Estimated by a model fitted to DFT

## Na(110) coating on wurtzite-type BeO(11−20)
estimated r2SCAN+rVV10 results
remark: this method failed a lab check: a work of adhesion's change between two substrates
work of separation: 0.35 J m⁻²

## CdTe(110) with a Cu(111) overlayer
estimated r2SCAN+rVV10 results
remark: this method failed a lab check: work of separation
work of separation: 1.14 J m⁻²

## P-6m2 NbN(10-12) on P6/mmm TaB2(10-11)
estimated r2SCAN+rVV10 results
work of separation: 3.61 J m⁻²

## 4H SiC(11-20) with a Hf2Si(101) overlayer
estimated r2SCAN+rVV10 results
remark: this method failed a lab check: work of separation
work of separation: 3.32 J m⁻²

## InGaP2(100) [zincblende (110)] with a ZnGa2O4(100) overlayer
estimated r2SCAN+rVV10 results
work of separation: 1.87 J m⁻²

## LaRh(010) with a CoPt(101) overlayer
estimated r2SCAN+rVV10 results
work of separation: 2.8 J m⁻²

## P63/mcm Y5Ge3(10-10) on P6/mmm TaB2(10-11)
estimated r2SCAN+rVV10 results
work of separation: 3.02 J m⁻²

## Mg2Sn(111) with a TiSi2(010) (Cmcm) overlayer
estimated r2SCAN+rVV10 results
remark: this method failed a lab check: work of separation
work of separation: 1.51 J m⁻²